Estimated by a model fitted to DFT

ML-estimated r2SCAN meta-GGA predicts that tellurium hopping between interstitial positions in monoclinic zirconium dioxide [P2₁/c, no. 14] (q=-2) has a migration barrier of 1.93 eV.
surrogate HSE06 hybrid DFT predicts that vacancy-mediated tungsten diffusion on the cadmium sublattice in zinc-blende cadmium telluride [F-43m, no. 216] (q=+2) has a migration barrier of 1.88 eV.
ML-r2SCAN meta-GGA predicts that nitrogen hopping between interstitial positions in polar orthorhombic hafnia [Pca2₁, no. 29] (q=-3) has a migration barrier of 1.3 eV.
ML-r2SCAN meta-GGA predicts that F migration by the vacancy mechanism in AlAs [F-43m] (zinc-blende, on As's site, paired with a vacancy of As, charge +3) has a migration barrier of 2.37 eV.
ML-r2SCAN meta-GGA predicts that beryllium hopping between interstitial positions in diamond-cubic silicon [Fd-3m, no. 227] (q=0) has a migration barrier of 0.62 eV.
surrogate r2SCAN meta-GGA gives germanium hopping between interstitial positions in zinc-blende ZnS [F-43m, no. 216] (q=-2) a migration barrier of 1.07 eV.
ML-predicted r2SCAN meta-GGA gives Ga migration by the interstitial mechanism in GeO2 [P42/mnm] (rutile, charge +1) a migration barrier of 0.66 eV.
surrogate r2SCAN meta-GGA predicts that germanium hopping between interstitial positions in rhombohedral lithium tantalate [R3c, no. 161] (q=+4) has a migration barrier of 2.76 eV.